Estimates, from a fitted model

For each compound: ML-estimated bandgap [eV]; ML-estimated static relative permittivity; ML-estimated Young modulus [GPa]
Cs2TiCl2.4Br3.6: 1.9 7.8 17.5
Cd2.1Zn0.9AgPS6: 2.6 9.9 51
CaGaInSe4: 2.5 11.8 46.3
Li0.5Zn0.5Ga1.2Ge0.8N3: 3.2 10.0 223
Te0.76Se0.24: 0.65 33.7 39.3
Yb0.83Lu0.17VO4: 3.7 12.1 154
Ba(AuSe)2: 2.2 12.9 27.6
Dy0.03Y1.97SO2: 4.7 12.8 172
Zn0.91Y0.09O: 3.2 9.5 113
Al0.03B0.97PS4: 3.2 5.8 23.0
Li2Ga2Se5: 2.6 9.2 44.0
Y4Co4Ni2GeS16: 0.9 14.0 89
NaYSe2: 3.2 12.3 65
H5PbB2SBrN6: 2.9 7.5 25.9
KAs0.2Lu0.8S2: 3.0 11.2 64
HgAgTaS4: 1.5 24.9 46.4